Calculated results with some random noise added

## diamond cubic Si, substitutional As on the Si sublattice next to Te in place of one Si atom
approximate HSE06 results
energy of the +2/+1 transition above the valence band top: 0.28 eV

## monoclinic HfO2, Al-on-Hf substitution immediately neighbouring a single Lu atom replacing Hf
approximate HSE06 results
remark: the host may rearrange around Al_Hf–Lu_Hf(+1); a lower state of Al_Hf–Lu_Hf(+1) may be missing; the host may rearrange around Al_Hf–Lu_Hf(0)
ε(+1/0) referenced to the valence band edge: 0.93 eV

## 2H-AlN, complex of Si at an Al site and a Zr atom occupying an Al site
approximate HSE06 results
remark: the host may rearrange around Si_Al–Zr_Al(-1); the host may rearrange around Si_Al–Zr_Al(-2)
ε(-1/-2) − E_V: 5.3 eV

## monoclinic ZrO2, C_O-Sc_Zr pair
approximate HSE06 results
+1/-3 ionization level above the VBM: 3.41 eV

## 4H-SiC, Si-site As next to Si-site vanadium
approximate HSE results
charge-state transition level (2+/+) referenced to the VBM: -0.06 eV

## bulk hexagonal BN, Si substituting for B and the O-on-N substitution side by side
approximate HSE06 results
remark: O_N–Si_B(-2) may not be converged
0/-2 level, VBM-referenced: 5.08 eV